Estimates, from a fitted model

Table. ML-estimated bulk modulus B [gigapascals].
VGa2 | 110
ZnCr2Bi4S10 | 54
HfC2 | 216
Hf0.05Ta0.95B2 | 330
CsAuGe2 (P4/mmm) | 23.4
HBS2 | 15.6
Cd0.7Zn0.3S | 64
CoRe1.4I0.6O8 | 35.7
Sc8Sn3N | 86
Ni0.15Pt0.85 | 271
Mg2InSbS6 | 42.5
Fe1.87Cu0.13O3 | 198
Rb7C2N5 | 24.7
Al1.85Ga0.15N3 (C2/m) | 203
B5Cl4 | 18.0
AlS | 31.9
Li2MgS2O12H8 (P21/c) | 34.7
Ga2CrCl9 | 12.6
Ru3Ge7 | 158
EuAl2Ga1.9Zn0.1 | 59
Ba0.06Ca5.94PtO8 | 119
Ta2.8Ti0.2AlC2 | 237
Nb3F7 | 74
Li3Dy3MgTe6Se | 38.1
Nd2MgO4 | 138
HgC4Sn8H6 | 27.8
Al0.22Co0.78 | 168
Ba2La2Ti2Cu2O11 | 122
Yb0.8Pt0.2 | 33.5
Sc0.8Zr0.2F3.5 (Pm-3m) | 72
Nb0.04V0.01TaS2 (P6_3/mmc) | 56
BaCoBi2 | 45.3